Estimates, from a fitted model

Columns: ML-estimated bandgap [eV]; ML-estimated thermal expansion coefficient [10⁻⁶ K⁻¹]; ML-estimated Debye temperature [kelvin]
CdSn0.9Pd0.1O3: 2.86 9.4 414
HNi₂GaO₄: 3.34 10.9 543
Be₀.₉₂Cr₀.₀₈SO₄: 4.00 14.0 492
Gd₀.₁Er₁.₉MoO₆: 3.17 8.0 383
Cs2Ga2S4.99Te0.01: 3.13 22.4 180
In₂MgAgS₄: 2.18 5.8 231
Sn₂Ir₄SrSi₄: 0.39 8.2 319
GaCe₄ScS₉: 1.82 12.4 291